Estimates, from a fitted model

For each compound: ML-estimated thermal conductivity [W/(m K)]; ML-estimated energy of formation [eV per atom]
YCoO, 4.8, -1.95
Cu3TaS3.31Se0.69, 2.7, -0.70
GePbS2.6Se0.4, 0.63, -0.48
MnAsSe3, 3.4, -0.42
CsTl2I3, 0.28, -0.98
Ag0.0125Fe0.2375TiS2, 1.7, -1.38
TlTmS2, 1.3, -1.65
IrF4, 3.3, -1.48
TbNbNi, 10, -0.24
CdMnO3, 3.3, -1.68
LaTb0.05In0.95OSe2, 1.4, -2.02
VSbO, 5.4, -1.38
AlSrO3, 7.1, -3.11
CsAlTe2, 1.0, -1.01
BaCd1.84Zn0.16As2, 2.0, -0.72
Na6Mo6Pt2O25, 1.9, -1.88
RbBaF3, 1.9, -3.64
CrGeSe3, 2.8, -0.54
Ge6H2O13, 5.8, -1.81
CuGeP2, 18, -0.13
Ti3Cu3Sn4, 3.0, -0.32
RbCuF3, 2.0, -2.39
GaAg9Sb4, 17, -0.02
AlFe2Ta, 19, -0.37
SrMnV2Cs2O8, 1.3, -2.58
LuHfSb, 11, -0.81
K2AsS3, 1.2, -0.95
Al2Ge3V12Fe2Se29, 1.5, -0.80
W2GeSe6, 5.4, -0.49
tetragonal Y0.97Nd0.03VO4 (I4_1/amd), 9, -3.21
K2Ni6O7, 6.7, -1.34
Gd3AlO6, 3.1, -3.74